Rough figures, taken from calculations and perturbed at random.

The work of adhesion Wad for rigid separation for a crystalline Cr3Hf gate electrode on a-Al2O3 (remark: a learned potential made the glass), according to approximate DFT (r2SCAN), is about 4.14 J/m².
Density functional theory with approximate DFT (r2SCAN) puts the work of adhesion Wad for rigid separation for a crystalline V gate electrode on a-Al2O3, interfacial oxygen 2 nm⁻² (remark: a learned potential made the glass) at 3.09 J/m².
Evaluating the work of adhesion Wad for rigid separation for a crystalline OsRh gate electrode on a-HfSiO4, interfacial oxygen 7 nm⁻² (remark: a learned potential made the glass) with approximate DFT (r2SCAN) gives 0.4 J/m².
The value we adopt for the approximate DFT (r2SCAN) work of adhesion Wad for rigid separation of Mo on amorphous ZrO2 (remark: a learned potential made the glass) is about 2.9 J/m².
Turning to Hf(0001)/SnSe monolayer (remark: the sheet didn't stay whole), the approximate r2SCAN+rVV10 work of adhesion W_adh for rigid separation amounts to about 4.67 J/m².
For the work of adhesion W_adh for rigid separation of Sn(100)/Sb2Te3 monolayer, approximate r2SCAN+rVV10 yields about 0.35 J/m².
Note on an Al3Nb gate electrode on a-SiO2 (remark: a learned potential made the glass): work of adhesion Wad for rigid separation with approximate DFT (r2SCAN) is about 1.12 J/m².
For Cu(100)/MoSi2N4 monolayer, the work of adhesion W_adh for rigid separation expected from approximate r2SCAN+rVV10 is 0.4 J/m².
Checked the approximate DFT (r2SCAN) work of adhesion Wad for rigid separation for crystalline Mo3Pb on amorphous HfSiO4 with 7 O/nm² between them (remark: a learned potential made the glass) and got about 1.00 J/m².
The approximate DFT (r2SCAN) functional places the work of adhesion Wad for rigid separation for a crystalline Re3W gate electrode on a-ZrO2 (remark: a learned potential made the glass) at about 3.13 J/m².
Checked the approximate r2SCAN+rVV10 work of adhesion W_adh for rigid separation for monolayer PdSe2 on IrO2(110) and got about 1.15 J/m².
The table lists the approximate DFT (r2SCAN) work of adhesion Wad for rigid separation for a crystalline Hf3ZrC4 gate electrode on a-HfO2, interfacial oxygen 4.5 nm⁻² (remark: a learned potential made the glass) as about 2.98 J/m².
Within approximate DFT (r2SCAN), the work of adhesion Wad for rigid separation for a Sn3W gate electrode on a-ZrO2 (remark: a learned potential made the glass) comes to about 0.51 J/m².
Turning to a crystalline HfN gate electrode on a-HfO2, interfacial oxygen 7 nm⁻² (remark: a learned potential made the glass), the approximate DFT (r2SCAN) work of adhesion Wad for rigid separation amounts to 5.32 J/m².
